formula & symmetry & system & method & remark & result \\
\hline
monoclinic Ba$_{3}$P$_{2}$Se$_{8}$ & P2$_{1}$/c & As substitutional on Se ($\mathrm{As_{Se}}$), at the allowed chemical potentials that minimize its formation energy & ML-r²SCAN+rVV10 with HSE06 band edges & further charges may be stable & formation energy (E$_{F}$ = E$_{g}$/2) 2.16 eV \\
cubic IrAsS & P2$_{1}$3 & Ir-site vacancy ($\mathrm{V_{Ir}}$), at the allowed chemical potentials that minimize its formation energy & ML-r²SCAN with HSE06 band edges & further charges may be stable & formation energy (E$_{F}$ = E$_{g}$/2) 2.99 eV \\
triclinic Zn$_{2}$Be$_{2}$CaS$_{2}$O$_{11}$ & P$\bar{1}$ & Ca-on-Zn antisite defect ($\mathrm{Ca_{Zn}}$), at the allowed chemical potentials that minimize its formation energy & ML-r²SCAN with HSE06 band edges & further charges may be stable & formation energy (E$_{F}$ = E$_{g}$/2) 1.07 eV \\
monoclinic Al$_{5}$Bi$_{3}$S$_{12}$ & C2/m & S-on-Al antisite defect ($\mathrm{S_{Al}}$), at the allowed chemical potentials that minimize its formation energy & ML-r²SCAN with HSE06 band edges & further charges may be stable & formation energy (E$_{F}$ = E$_{g}$/2) 1.26 eV \\
BAs & F-43m & interstitial Pd, in the growth that favours it most & ML-r²SCAN with HSE06 band edges & further charges may be stable & formation energy (E$_{F}$ = E$_{g}$/2) 4.31 eV \\
tetragonal Be$_{2}$Na$_{4}$K$_{2}$O$_{5}$ & P4$_{2}$/mnm & F substitutional on O ($\mathrm{F_{O}}$), at the allowed chemical potentials that minimize its formation energy & ML-r²SCAN with HSE06 band edges & further charges may be stable & formation energy (E$_{F}$ = E$_{g}$/2) 0.19 eV \\
tetragonal CdAg$_{2}$GeSe$_{4}$ & I$\bar{4}$ & Ag-site vacancy ($\mathrm{V_{Ag}}$), at the allowed chemical potentials that minimize its formation energy & ML-r²SCAN with HSE06 band edges & further charges may be stable & formation energy (E$_{F}$ = E$_{g}$/2) 0.27 eV \\
orthorhombic ordered Na$_{0.5}$Li$_{0.5}$B$_{6}$C & Imma & interstitial H atom ($\mathrm{H_{i}}$) & an ML model of the study of a defect (r²SCAN, against HSE06's band edges) & further charges may be stable & defect formation energy (DFE) with E$_{F}$ at the center of the band gap, under defect-favoring growth conditions 1.66 eV \\
orthorhombic ordered Si$_{0.7}$Sn$_{0.3}$S$_{2}$ & Cmmm & C substitutional on S ($\mathrm{C_{S}}$) & an ML model of the study of a defect (r²SCAN, against HSE06's band edges) & further charges may be stable & defect formation energy (DFE) with E$_{F}$ at the center of the band gap, under defect-favoring growth conditions 3.59 eV \\
monoclinic CdCaTe$_{2}$ & Cm & Ga substitutional on Cd ($\mathrm{Ga_{Cd}}$), at the allowed chemical potentials that minimize its formation energy & ML-r²SCAN+rVV10 with HSE06 band edges & further charges may be stable & formation energy (E$_{F}$ = E$_{g}$/2) 0.53 eV \\
YGG (Ga$_{5}$Y$_{3}$O$_{12}$) & - & Pr substitutional on Ga ($\mathrm{Pr_{Ga}}$) & an ML model of the study of a defect (r²SCAN, against HSE06's band edges) & further charges may be stable & defect formation energy (DFE) with E$_{F}$ at the center of the band gap, under defect-favoring growth conditions 1.61 eV \\
orthorhombic InAgS$_{2}$ & - & S-site vacancy ($\mathrm{V_{S}}$), at the allowed chemical potentials that minimize its formation energy & ML-r²SCAN with HSE06 band edges & further charges may be stable & formation energy (E$_{F}$ = E$_{g}$/2) 1.46 eV \\